Estimates, from a fitted model

Columns: ML-estimated band gap energy [electronvolts]; ML-estimated polycrystalline bulk modulus [GPa]
CdSnO₀.₄P₁.₆ (I-42d) = 1.03, 64
Ag₂BaS₄Si = 2.40, 49.6
NaO₂Zn = 3.10, 74
Al₂BaS₆Si (P1) = 4.03, 39.6
Rb₀.₀₆Na₀.₉₄I = 5.67, 15.8
Cr₀.₀₁Ru₀.₉₉O₂ = 0.58, 275
Ca₂RbS₁₀Ta₃ = 1.46, 33.6
Cd0.25Hg0.75Cl2 = 4.27, 17.9
Pb₀.₉₇Ge₀.₀₃Se₀.₉₄Te₀.₀₆ = 0.23, 51
YH₆S₀.₃C₂NO₅.₇ = 4.09, 37.3
Sb₀.₉₅As₀.₀₅F₅ = 6.08, 13.3
AlS₅SmZn₂ = 2.96, 63
C2Ru0.4S0.6Gd = 1.67, 112
Cu₀.₆₄Ag₀.₃₆InTe₂ (I-42d) = 0.90, 39.0
Rb3Ta5O14 (Pbam) = 3.87, 118
Li₀.₁Na₀.₉ClO₃ = 7.69, 26.7
Br₂₄Cs₆Pd₃Sb₄ = 1.73, 13.5
Eu₄Na₂Nb₂O₁₃Rb₂ = 3.46, 91
GePtSe₃ (C2/m) = 1.42, 31.2
Ca₂NbNdO₆ = 3.94, 137
GeH₆C₂S = 4.96, 7.1
Rb2Cd3O4 = 2.44, 61
NiO₀.₄Se₀.₆ = 0.60, 111
As₂Cd₅S₂ = 0.80, 54
CeTl₀.₅Rb₁.₅P₂Se₇ = 1.80, 20.0
Cr₇Dy₃S₉Te₆ = 0.54, 57
BiLaO₉S₃ = 3.97, 44.6
Nb₀.₃₃Ti₀.₆₇S₂ = 0.46, 49.6
Ga₁.₈₈Fe₀.₁₂O₃ = 4.09, 196
LaTaP2O = 0.56, 114
P₄Pb₇Se₁₃ = 1.36, 33.0
Al3O14Pb2Si3Y = 4.83, 90